Learned estimates of DFT results for known or invented materials (not simulated directly):

- WBi2AgNO10 (space group C2): ML-r2SCAN+rVV10 cohesive energy of the solid 4.52 eV atom⁻¹
- C9H6PbP3O7 (space group P-1): ML-r2SCAN+rVV10 first-order pressure coefficient of the electronic gap -79 meV/GPa